# Values estimated by a neural network for known or invented materials (not simulated directly)

Calculations on the (110) surface of TaO4 [I4/mmm] with ML-r2SCAN yield a surface energy of 0.32 J/m².
With ML-r2SCAN, we obtain for the (01-18) face of Hf6MnRu3Al2O2 [R-3m] a surface energy of 2.21 J/m².